Q: What does ML-DFT-r2SCAN give for a V<sub>3</sub>Ta/amorphous HfO<sub>2</sub> stack (remark: a learned potential made the glass; this method failed a lab check)?
A: The effective workfunction Φ<sub>eff</sub> is 3.74 eV.

Q: What does ML-r2SCAN+rVV10 with HSE06 band edges give for Rh(001) on B2O3(01−11) (trigonal boria structure)?
A: The n-type Schottky barrier height is 3.62 eV.

Q: What does ML-r2SCAN+U give for K3RbLi2Fe3Si12O30 [P-1] (remark: without LO-TO splitting)?
A: The highest optical phonon frequency at Γ is 1193 1/cm.

Task: estimate the ML-r2SCAN+rVV10 result for scheelite-structured LiYF<sub>4</sub>(112) with an AgMg(110) overlayer (remark: this method failed a lab check).
Answer: work of separation (WoS) 0.56 J/m^2

Q: What does ML-DFT-r2SCAN give for the ScGa<sub>2</sub>/AlGaSb<sub>2</sub>(001) contact?
A: The interface energy per unit area is 0.57 J/m^2.

Task: estimate the ML-DFT-r2SCAN result for Al<sub>3</sub>Rh<sub>4</sub>Sc [I4/mmm, #139].
Answer: predicted E<sub>gap</sub> 0.00 eV

Task: estimate the ML-DFT-r2SCAN result for RbTa3O8 [P21/c].
Answer: mean κ<sub>lat</sub> at 300 K with no phonon–isotope scattering (r2SCAN phonon BTE) 2.24 W m-1 K-1

Task: estimate the ML model of a dielectric-dependent hybrid + SOC result for the junction between β-Al<sub>x</sub>In<sub>1−x</sub>GaO<sub>3</sub> (x = 0.5) and β-(Al<sub>x</sub>Ga<sub>1−x</sub>)<sub>2</sub>O<sub>3</sub> (x = 0.125), strained to β-Al<sub>0.75</sub>Ga<sub>1.25</sub>O<sub>3</sub> (010) (remark: this method failed a lab check).
Answer: valence band discontinuity ΔE<sub>v</sub> (positive if higher in β-Al<sub>0.5</sub>In<sub>0.5</sub>GaO<sub>3</sub>) 0.25 eV

Task: estimate the ML-DFT-r2SCAN result for V3Ni20B6 [Fm-3m].
Answer: resistivity ρ at 300 K 58 μΩ-cm

Task: estimate the ML-r2SCAN with HSE06 band edges result for the VCoSi/Si(111) contact, with B segregated at the interface (remark: this method failed a lab check).
Answer: n-type Schottky barrier height 0.59 eV

Q: What does ML-r2SCAN with hybrid band edges give for amorphous Al<sub>0.9</sub>Ge<sub>0.1</sub>O<sub>1.55</sub>/InGaAs<sub>2</sub> (remark: a learned potential made the glass; this method failed a lab check)?
A: The CBO (barrier for electrons) is 2.78 eV.

Task: estimate the ML-DFT-r2SCAN result for Sc4B9C10 [R-3c].
Answer: ΔE<sub>f</sub> -0.40 eV atom⁻¹

Q: What does ML-DFT-r2SCAN give for an isolated Ge solute atom in Sn [Fd-3m, #227]?
A: The E<sub>sol</sub> relative to the pure solute element is 0.32 eV.

Task: estimate the ML-DFT-r2SCAN result for Al<sub>2</sub>Nb<sub>6</sub>O<sub>11</sub>(0001) surface [P-3m1, #164].
Answer: ionization potential (IP) 4.16 eV

Task: estimate the ML-r2SCAN with HSE06 band edges result for the PdZn/ZnO(000-1) contact (remark: this method failed a lab check).
Answer: n-type Schottky barrier height 0.21 eV

Q: What does ML-r2SCAN+rVV10 give for a-SiO<sub>2</sub>-Al<sub>2</sub>O<sub>3</sub>-GeO<sub>2</sub> (molar ratio 62.5:13.6:23.9) (remark: a learned potential made the glass)?
A: The material density is 2.67 g/cm3.